# Approximate values from a learned model for possibly hypothetical materials (not simulated directly)

We ran ML-r2SCAN+U on zinc aluminum chromium oxide (ZnAlCrO<sub>4</sub>) [Imma] and found that its hole mass (along c) is 5 m_e.
We ran ML-r2SCAN+rVV10 on ordered K<sub>0.5</sub>Na<sub>0.5</sub>UNb<sub>3</sub>O<sub>11</sub> [R-3m] and found that its hole mass (along c) is 4 m_e.
When lithium hafnium bromide (Li<sub>2</sub>HfBr<sub>6</sub>) [P-31m] is calculated with ML-r2SCAN+rVV10, the hole mass (along c) is 0.5 m_e.
We ran ML-r2SCAN on rubidium actinium osmium oxide (RbAcOsO<sub>6</sub>) [P312] and found that its hole mass (along c) is 6 m_e.
When cesium silver molybdenum sulfide (CsAgMoS<sub>4</sub>) [P2] is calculated with ML-r2SCAN+rVV10, the hole mass (along c) is 3 m_e.
When AlSb<sub>3</sub>Te<sub>2</sub>S<sub>10</sub> [P1] is calculated with ML-r2SCAN+rVV10, the hole mass (along c) is 1.7 m_e.
When Nd2O2Te [I4/mmm] is calculated with ML-r2SCAN, the hole mass (along c) is 3 m_e.
When yttrium uranium plutonium oxide (Y<sub>2</sub>UPuO<sub>8</sub>) [Pmmm] is calculated with ML-r2SCAN, the hole mass (along c) is 4 m_e.
We ran ML-r2SCAN+rVV10 on strontium yttrium bismuth iodide (SrYBiI<sub>6</sub>) [P-31c] and found that its hole mass (along c) is 2.4 m_e.
We ran ML-r2SCAN on GaLa<sub>4</sub>SbS<sub>9</sub> [Aea2] and found that its hole mass (along c) is 6 m_e.
When copper gold oxide (Cu<sub>3</sub>AuO<sub>2</sub>) [R-3m] is calculated with ML-r2SCAN, the hole mass (along c) is 1.8 m_e.
We ran ML-r2SCAN on BiSr2ScO6 [R3] and found that its hole mass (along c) is 3 m_e.
When BAsTe [Pca2<sub>1</sub>] is calculated with ML-r2SCAN, the hole mass (along c) is 0.6 m_e.
We ran ML-r2SCAN+rVV10 on Ga<sub>2</sub>CdI<sub>2</sub>Br<sub>2</sub> [C2/m] and found that its hole mass (along c) is 1.4 m_e.
When In2NbO5 [Pbcn] is calculated with ML-r2SCAN, the hole mass (along c) is 2.2 m_e.
When NdH3F6 [R3m, no. 160] is calculated with ML-r2SCAN, the hole mass (along c) is 6 m_e.
When Bi2MnF8 [C2/m] is calculated with ML-r2SCAN+U+rVV10, the hole mass (along c) is 7 m_e.
When mercury oxide (HgO) [I4/m] is calculated with ML-r2SCAN+rVV10, the hole mass (along c) is 1.5 m_e.
When Cs<sub>4</sub>HBr<sub>3</sub> [Cmmm] is calculated with ML-r2SCAN+rVV10, the hole mass (along c) is 5 m_e.
We ran ML-r2SCAN+rVV10 on potassium bismuth beryllium chloride (KBiBe<sub>2</sub>Cl<sub>8</sub>) [R-3] and found that its hole mass (along c) is 10 m_e.
When calcium indium aluminum oxide (CaInAl<sub>3</sub>O<sub>7</sub>) [Cmm2] is calculated with ML-r2SCAN, the hole mass (along c) is 5 m_e.
When rubidium tantalum vanadium oxide (RbTaV<sub>2</sub>O<sub>8</sub>) [P-3m1] is calculated with ML-r2SCAN, the hole mass (along c) is 7 m_e.
We ran ML-r2SCAN on LiCa3SbO6 [Pma2] and found that its hole mass (along c) is 5 m_e.
When Rb<sub>2</sub>AsOF<sub>5</sub> [P-1] is calculated with ML-r2SCAN, the hole mass (along c) is 21 m_e.